Machine-learning estimates, not calculations

- Pm-3m YbPd(110) on I-42d AgInSe2(110): surrogate r2SCAN+rVV10 (remark: this method failed a lab check: work of separation) work of separation 1.71 J/m^2
- Fm-3m MgO(100) with a P213 FeSi(100) overlayer: surrogate r2SCAN+rVV10 work of separation 1.71 J/m^2
- Fm-3m KCl(100) with a P63/mmc Zr(10-11) overlayer: surrogate r2SCAN+rVV10 (remark: this method failed a lab check: work of separation) work of separation 0.54 J/m^2
- I-42m Cu2ZnGeS4(103) with a P63/mmc Mg(0001) overlayer: surrogate r2SCAN+rVV10 (remark: this method failed a lab check: work of separation) work of separation 1.16 J/m^2